Machine-learned estimates follow: all values approximate what the named method would give, and none is a calculation or measurement. Some random noise has been added.

Entry for the complex formed by Au incorporated on the Mo sublattice and Zn incorporated on the Mo sublattice in molybdenite (MoS₂) (P6₃/mmc): ML-HSE06 association energy (> 0 is attractive) for neutral defects = about 0.79 eV.
If you need the Eb (positive if bound) for neutral pair from neutral constituents for a C atom occupying a Se lattice site next to a C atom occupying a Se lattice site in 2H-tungsten(IV) selenide (No. 194), ML-HSE06 gives 0.68 eV.
For a substitutional Ge dopant neighboring a substitutional Sc dopant in diamond cubic Si, the ML-HSE06 binding energy (positive if they attract) (between neutral defects) is -0.04 eV.
Property: binding energy Eb for neutral pair from neutral constituents (positive = bound); system: the Sr_Ga-F_N associate in GaN; ML-HSE06 value: 3.69 eV.
For Ta(110) deposited over 8.4e14 oxygen atoms per square centimetre on TiSi2(010) (C54 type) (remark: this method has passed no lab check, and failed one on pairs that react), the relaxed film-substrate work of separation expected from ML-r²SCAN+rVV10 is 2.0 J/m2.
